Approximate values: calculated results with some random noise added.

Density functional theory with approximate HSE puts the transition level above valence band (0/-1) for a P atom occupying a Se lattice site adjacent to a Ta atom occupying a W lattice site (PSe–TaW) in 2H-tungsten diselenide (P63/mmc) at 0.32 eV.
The binding energy (positive if they attract) (between neutral defects) for a vacant Se site adjacent to the H interstitial (Va_Se–H_i) in zinc-blende ZnSe (F-43m), according to approximate HSE, is 2.04 eV.
According to approximate HSE, the metastable transition level below conduction band (+1/0) for a Si atom occupying a Hf lattice site adjacent to the N interstitial (Si_Hf–N_i) in monoclinic hafnium oxide (P21/c) equals about 3.34 eV.
The approximate HSE functional places the partition energy (inside AlAs less inside GaAs) for interstitial F at the AlAs/GaAs(001) interface (1.56×10¹⁴ cm⁻²) at about -0.75 eV.
The approximate HSE binding energy (positive if they attract) (Sn_Si(-1) + v_O(0) → Sn_Si–v_O(-1)) for a Sn atom occupying a Si lattice site adjacent to a vacant O site (SnSi–VO) in α-quartz silica (P3221) is 1.91 eV.
Estimated unrelaxed work of separation for the crystalline TaTi–HfSiO4 interface, with 2 interfacial O atoms per nm² (remark: a learned potential made the glass) (approximate r²SCAN): 2.5 J/m².
